{"formula": "AgNbO3–BaGe0.75Ti0.25O3 heterointerface (substrate: AgTaO3(001))", "xc": "an ML model of a dielectric-dependent hybrid with spin–orbit coupling", "remark": "this method failed a lab check", "conduction band discontinuity ΔE_c (positive if higher in BaTi0.25Ge0.75O3) [eV]": 0.47}
{"formula": "TbAsO4", "sg": "I41/a", "case": "300 K", "xc": "ML-DFT-r2SCAN", "lattice contribution to thermal conductivity in the isotopically pure limit [W m⁻¹ K⁻¹]": 10.4}
{"formula": "NaMnPO4", "sg": "Pmm2", "xc": "ML-r2SCAN+U and HSE06", "static relative permittivity": 8.3}
{"formula": "ordered AlSb0.25P0.75", "sg": "P-43m", "xc": "ML-r2SCAN+rVV10", "remark": "without LO-TO splitting", "ω_max(Γ) [cm^-1]": 452}